Estimated by a model fitted to DFT

We ran estimated DFT-HSE06 on Be incorporated on the Ga sublattice neighboring Ca incorporated on the Ga sublattice in CuAu-type InGaAs₂ (an ordered alloy) and found that its binding energy of the complex for p-type limit, EF = Ev (isolated defects minus complex) is 0.14 eV. When Zr on Ti's site next to interstitial H in anatase TiO2 (I41/amd) is calculated with estimated DFT-HSE06, the binding energy of the complex for Zr_Ti⁰ + Hᵢ⁺¹ -> (Zr_Ti-Hᵢ)⁺¹ (isolated defects minus complex) is -0.09 eV. When N incorporated on the As sublattice neighboring an interstitial Ni atom in GaAs (gallium monoarsenide) is calculated with ML-estimated DFT-HSE06, the binding energy of the complex for N_As⁰ + Niᵢ⁺¹ -> (N_As-Niᵢ)⁺¹ (isolated defects minus complex) is 0.14 eV. When Ba incorporated on the Al sublattice neighboring Li incorporated on the Al sublattice in AlAs (aluminium arsenide) is calculated with estimated DFT-HSE06, the binding energy of the complex for Ba_Al⁺¹ + Li_Al⁻¹ -> (Ba_Al-Li_Al)⁰ (isolated defects minus complex) is 0.89 eV. We ran ML-estimated DFT-HSE06 on Li on Al's site next to a vacancy of O in theta-Al2O3 (C2/m) and found that its binding energy of the complex for Li_Al⁻¹ + V_O⁺² -> (Li_Al-V_O)⁺¹ (isolated defects minus complex) is 2.14 eV. When Lu incorporated on the Si sublattice neighboring Y incorporated on the Si sublattice in HfSiO₄ (hafnium(IV) silicate) (I4₁/amd, No. 141) is calculated with surrogate DFT-HSE06, the binding energy of the complex for EF = Ev + Eg/2 (isolated defects minus complex) is -0.29 eV. When Fe incorporated on the Ga sublattice neighboring Mn incorporated on the Ga sublattice in GaN (gallium mononitride) is calculated with surrogate DFT-HSE06 (remark: shallow levels aren't counted), the donor level (+1/0) above Ev is 0.92 eV. We ran ML-estimated DFT-HSE06 on As incorporated on the O sublattice neighboring an interstitial H atom in ZnO (zinc monoxide) (remark: shallow levels aren't counted) and found that its double donor level (+2/+1) above Ev is 0.38 eV. When Mgᵢ migration in diamond-cubic carbon (net charge 0) is calculated with ML-estimated DFT-HSE06, the migration barrier is 2.37 eV. We ran ML-predicted DFT-HSE06 on N incorporated on the S sublattice neighboring a S vacancy in 2H-moly disulfide (P6₃/mmc, No. 194) (remark: shallow levels aren't counted) and found that its acceptor level (0/-1) above Ev is 0.62 eV. We ran ML-estimated DFT-HSE06 on Ag incorporated on the Si sublattice neighboring Ga incorporated on the Si sublattice in low quartz (silicon(IV) oxide) and found that its binding energy of the complex for neutral defects (isolated defects minus complex) is 1.27 eV. When migration of the Cu_Zn–V_Zn pair in zinc blende ZnS (doubly negative) is calculated with ML-predicted DFT-HSE06, the migration barrier is 1.28 eV.